These calculated values have been blurred a little, so none is exact.

Our approximate DFT (r2SCAN) estimate of the E$_{rel}$ (In site, In$_{0.5}$Al$_{0.5}$As interior, main interface site = 0) for substitutional Si on the Al or In site at the In$_{0.5}$Al$_{0.5}$As/InP(001) heterointerface (1.43×10¹⁴ per cm²) is about 0.3 eV.
What does approximate DFT (r2SCAN) give for the ΔE vs. main interface site (Si site, atomic layer 1 of Si) of selenium occupying Ge or Si lattice sites at the interface of germanium on (110)-oriented silicon (1.59×10¹⁴ per cm²)? about 0.14 eV.
With exchange and correlation described by approximate hybrid DFT (HSE06), the interstitial site energy at the interface, referenced to the main interface site for N in place of Ge or Si at the interface of Ge on Si0.25Ge0.75(001) (1.59×10¹⁴ per cm²) (remark: another sort of site lies lower; the alloy is an ordered stand-in) is about -1.05 eV.
When substitutional Si on the Ga or In site at the In$_{0.25}$Ga$_{0.75}$As/GaAs(001) heterointerface (1.56×10¹⁴ per cm²) is treated with approximate hybrid DFT (HSE06), the relative energy (substituting for Ga in atomic layer 3 of GaAs, vs. main interface site) is about -0.02 eV.
Note that the approximate DFT (r2SCAN) ΔE vs. main interface site (Si site, atomic layer 1 of Si) for selenium occupying Ge or Si lattice sites at the interface of germanium on (110)-oriented silicon (1.59×10¹⁴ per cm²) is about 0.18 eV.
For AlAs on (001) GaAs with Bi substitution for As at the interface (1.56×10¹⁴ per cm²), approximate DFT (r2SCAN) gives the relative energy E$_{rel}$ at the arsenic site in the 1st atomic plane of GaAs (main interface site taken as zero) as 0.2 eV.
